Properties predicted by machine learning for known or invented materials (not first-principles results):

Task: estimate the ML-r2SCAN result for amorphous Ti57Si23Ta20 oxide (remark: a learned potential made the glass).
Answer: predicted gap with tail states 3.04 eV

Q: What does ML-r2SCAN give for a-YSiTiON (19 at.% Y, 15.6 at.% Si, 3.4 at.% Ti, 52.7 at.% O and 9.3 at.% N) (remark: a learned potential made the glass)?
A: The predicted gap with tail states is 2.91 eV.

Task: estimate the ML-HSE06 result for amorphous As20Ge18Si15Te43Se4 (remark: a learned potential made the glass).
Answer: predicted gap without tail states 1.51 eV

Task: estimate the ML-r2SCAN result for amorphous Si77Y12Sc11 oxide (remark: a learned potential made the glass).
Answer: predicted gap with tail states 4.64 eV